Surrogate-model predictions

1T-PdTe<sub>2</sub> (0001) grown on cubic ScSb (100) by ML-r2SCAN+rVV10 → work of separation 0.63 J/m²
cubic Nb<sub>3</sub>Pt (110) grown on hexagonal MoC (11-20) by ML-r2SCAN+rVV10 → work of separation 4.8 J/m²
Al<sub>3</sub>Sc (111) in contact with CaWO<sub>4</sub> (001) by ML-r2SCAN+rVV10 (remark: this method failed a lab check: a work of adhesion's change between two substrates) → work of separation 0.74 J/m²
zinc-blende AlSb (111)B grown on fluorite-type RaF<sub>2</sub> (111) by ML-r2SCAN+rVV10 → work of separation 0.92 J/m²